Surrogate-model predictions

1. Im-3m molybdenum(110)/P6_3/mmc molybdenum diselenide (0001) junction: ML-r2SCAN+rVV10 (remark: this method failed a lab check: work of separation) W_sep 1.5 J m-2
2. Pm-3m YZn(110) on Fd-3m ZnAl2S4(110): ML-r2SCAN+rVV10 (remark: this method failed a lab check: work of separation) W_sep 1.7 J m-2
3. Pm-3m RbCaF3(100) on I4/mmm OsAl2(001): ML-r2SCAN+rVV10 W_sep 1.2 J m-2
4. Pm-3m TmTl(111)/I4/mmm Ca4P2O(101) junction: ML-r2SCAN+rVV10 (remark: this method failed a lab check: work of separation) W_sep 1.4 J m-2